Output of a DFT surrogate for real and hypothetical materials (not simulated directly).

| Compound | Symmetry | System | Functional | Remark | Result |
|---|---|---|---|---|---|
| K2Rb4Mg3In6Si3Te6 | C2/m | - | ML-DD-r2SCANH with spin-orbit coupling | - | predicted band gap 1.28 eV |
| K2Sr3I8 | Amm2, No. 38 | - | ML-r2SCAN+rVV10 | - | electron effective mass 0.51 m_e |
| La7NdBi7IO32 | P1, No. 1 | (1-10) surface, from the bulk band edges | ML-hybrid DFT (HSE06) | 4f levels left out | ionization potential 6.40 eV |
| CaCd2As2(0001) [P-3m1] grown on Sc2C(0001) [P-3m1] | - | - | ML-r2SCAN+rVV10 | this method failed a lab check | work of separation 2.15 J/m² |
| amorphous 53.4In2O3–19Ga2O3–27.6GeO2 (mol%) | - | - | ML-r2SCAN+rVV10 | a learned potential made the glass | density 6.18 g/cm³ |
| NbScGaC | P-3m1, No. 164 | - | ML-DFT (r2SCAN) | - | plasma frequency 3.57 eV |
| Li6Ta4Mn5H30 | C2/m | - | ML-DFT (r2SCAN) | - | formation energy -0.21 eV/atom |
| amorphous Co71B17Zr12 | - | - | ML-DFT (r2SCAN) | a learned potential made the glass; the modulus is about 15% above a fully relaxed glass's | Young's modulus 160 GPa |
| PdSe (palladium monoselenide) | C2/m, No. 12 | - | ML-DFT (r2SCAN) | - | plasma frequency 2.58 eV |
| β-Al0.25Ga1.75O3/β-Al0.5In0.5GaO3 heterostructure grown on β-AlGaO3(001) | - | - | an ML model of a dielectric-dependent hybrid with spin–orbit coupling | this method failed a lab check | electron barrier from the first layer into the second -0.34 eV |
| Ta3CoB5 | P-62c, No. 190 | (11-24) surface | ML-DFT (r2SCAN) | - | surface energy 2.80 J/m2 |
| Ni70Nb17B8Sr5 amorphous alloy | - | - | ML-DFT (r2SCAN) | a learned potential made the glass | formation energy -0.08 eV/atom |
| β-Al0.75Ga1.25O3/β-Al0.75In0.5Ga0.75O3 on β-Al1.25In0.25Ga0.5O3(001) | - | - | an ML model of a dielectric-dependent hybrid with spin–orbit coupling | this method failed a lab check | hole barrier from the first layer into the second -0.23 eV |
| single-layer ZrS3 contacted by Ni(111) | - | - | ML-r2SCAN+rVV10 | - | unrelaxed work of separation 2.45 J/m² |
| Sr2Pd5Ge5 | Pmmm, No. 47 | - | ML-DFT (r2SCAN) | - | plasma frequency 4.39 eV |
| CaGa2I6 | R3, No. 146 | - | ML-hybrid DFT (HSE06) | - | predicted band gap 3.40 eV |
| single-layer WSi2N4 contacted by Nb(100) | - | - | ML-r2SCAN+rVV10 with HSE06 band edges | this method failed a lab check | electron barrier 0.24 eV |
| Zr2NbIrRu8 | P4/mmm, No. 123 | - | ML-DFT (r2SCAN) | - | predicted band gap 0.00 eV |
| Ti2VC2 | R-3m, No. 166 | - | ML-r2SCAN+rVV10 | - | shear modulus 94 GPa |
| Zr4Ga5 | I4/mmm, No. 139 | - | ML-DFT (r2SCAN) | - | bulk modulus 114 GPa |
| Cu4Pt16As5Se11 | Pmmm, No. 47 | - | ML-DFT (r2SCAN) | - | bulk modulus 131 GPa |
| Al4CO4 (aluminium tetraoxycarbide) | Cmc21, No. 36 | N incorporated on the O sublattice (N_O) | ML-r2SCAN with HSE06 band edges | further charges may be stable | transition level above valence band (0/-1) 2.36 eV |
| KRhTe2 | P-3m1, No. 164 | - | ML-hybrid DFT (HSE06) | - | electronic permittivity 11.1 |
| a-Y40Sb7Te49S4 | - | - | ML-DFT (r2SCAN) | a learned potential made the glass | static dielectric constant 21.1 |